Values estimated by a neural network for real and hypothetical materials

When an In$_{0.25}$Al$_{0.6875}$Ga$_{0.0625}$As/In$_{0.1875}$Al$_{0.8125}$As heterostructure, pseudomorphic on InP(001) is calculated with ML-HSE06 + spin-orbit coupling (remark: this method failed a lab check), the hole barrier from the first layer into the second is 0.05 eV. When Al0.1875Ga0.8125N/In0.25Al0.5625Ga0.1875N on AlN(0001) is calculated with ML-HSE06 + spin-orbit coupling (remark: this method failed a lab check), the hole barrier from the first layer into the second is -0.11 eV.